At the ML-hybrid DFT (HSE06) level, EuMoO₄F (P1̄) shows a predicted band gap of 3.57 eV.
According to ML-r2SCAN+rVV10, MgGa₂TiO₆ (P2₁/c) has a mean lattice thermal conductivity with one isotope of each element at 300 K by the Boltzmann equation in r2SCAN of 5.7 W/(m K).
At the ML-hybrid DFT (HSE06) level, Br on Se's site in CaYCuTeSe2 (Cmcm) (remark: further charges may be stable) shows a transition level above valence band (+1/0) of 1.40 eV.
At the ML-DFT (r2SCAN) level, TmSbO₄(001) (P1̄) shows a surface energy of 1.36 J/m2.
According to ML-DFT (r2SCAN), CaGa₂Ge₂(101̄0) (P3̄m1) has a surface energy of 0.81 J/m2.
According to ML-DFT (r2SCAN), Hf₃Sc₆TeS₂O₂₄ (Cm) has a hole mass of 5.8 m_e.
At the ML-r2SCAN with HSE06 band edges level, RuZn3 on Si(001), with segregated Au (remark: this method failed a lab check) shows an electron barrier of 0.54 eV.
At the ML-r2SCAN+rVV10 with HSE06 band edges level, CaO(100) [Fm3̄m] with a LaYO₃(100) [Pnma] overlayer shows a valence offset (film less substrate) of -0.56 eV.
According to ML-DFT (r2SCAN), Mn in Ni at 850 K has a free energy of segregation to grain boundaries of -0.21 eV.
At the ML-DFT (r2SCAN) level, K on Ge(001) shows an interface energy of 0.04 J/m².
At the ML-r2SCAN+U level, MnHf₂O₅ (Cmcm) shows a bulk modulus of 163 GPa.
According to ML-r2SCAN+rVV10 with HSE06 band edges, Ge(110) [Fd3̄m] with a CuScS₂(112̄0) [P3m1] overlayer has a valence offset (film less substrate) of -1.09 eV.
According to ML-DFT (r2SCAN), Rb₂CaAu₂ (P4₂/mnm) has a phonon-limited resistivity at 300 K of 61 μΩ cm.
According to ML-r2SCAN with HSE06 band edges, a Se vacancy (V_{Se}) in Ag₂MnSiSe₄ (Pc) (remark: further charges may be stable) has a transition level above valence band (0/-1) of 1.80 eV.
According to ML-r2SCAN+rVV10 with HSE06 band edges, Mg on Sc's site in Sr6ZrSc3Ga3H2S16 (Cmc21) (remark: further charges may be stable) has a transition level above valence band (0/-1) of 0.54 eV.
At the ML-r2SCAN with HSE06 band edges level, a substitutional Zn impurity at the Ga site (Zn_{Ga}) in ordered Sc₀.₁₂₅Ga₀.₈₇₅N (Cm) (remark: further charges may be stable) shows a transition level above valence band (+1/0) of 0.16 eV.